Calculated results with some random noise added

Compound	Case	Functional	Remark	Transition level above valence band (-1/-3) [eV]
monoclinic HfO2	Ba on the Hf sublattice with the In-on-Hf substitution as its nearest neighbour	approximate HSE06	the host may rearrange around Ba_Hf–In_Hf(-1)	2.15